# ML estimates for known or invented materials

Compound  Space group  Case  Method  Result
Ce2RbCl6  P-3  -  ML-r²SCAN+U  energy separation to the next conduction band of the same spin 0.04 eV
Pd2Rh  P-3m1  -  ML-r²SCAN  visible light transmittance of a 10 nm film 16.9 %
KGdGeSe4  P21  at 300 K  ML-r²SCAN+rVV10  median phonon lifetime (heat-carrying modes) 8.8 ps
WSiRu2  Cmcm  -  ML-r²SCAN  Young's modulus E 335 GPa
Zn8Au2Ag  C2  -  ML-r²SCAN  Poisson ratio 0.382
Be2Ga2GeO7  P-421m  temp. 300 K  ML-r²SCAN  median free path ℓ of the phonons that carry heat 134 nm
ZrTeSe2S2  R-3m  -  ML-r²SCAN+U and HSE06  optical anisotropy Δn 1.428
BiPdBaGe  Cmcm  -  ML-r²SCAN+rVV10  ε″ (interband, 1.25 eV) 19.3